At the ML-DFT (r2SCAN) level, orthorhombic BaZn2Ti2O7 (Imm2, #44) (at 300 K) shows a lattice contribution to thermal conductivity in the isotopically pure limit of 5.0 W/mK. At the ML-DFT-PBEsol level, tetragonal La5AlOs4 (P4/m, #83) shows a bulk modulus B of 87 GPa. At the ML-r²SCANh level, rhombohedral ErLaO3 (R3c, #161) shows an electronic part of the relative permittivity (ε_el) of 4.01. At the ML-DFT (r2SCAN) level, amorphous Si-B-Ti-Mg-O-N (cation ratio Si:B:Ti:Mg = 58:22:13:7, N/(N+O) = 0.48) (remark: a learned potential made the glass) shows a static dielectric constant ε_0 of 7.7.